Output of a DFT surrogate for materials that may not exist (not calculations).

Crystal	Functional	Unrelaxed work of separation W_sep [J m⁻²]
1L WSe2 on a Ni(111) electrode	ML-r²SCAN+rVV10	1.07
monolayer GaTe on Ni(111)	ML-r²SCAN+rVV10	1.14
monolayer MoS2 on NbS2	ML-r²SCAN+rVV10	0.32
1L GaTe on an As(0001) electrode	ML-r²SCAN+rVV10	0.21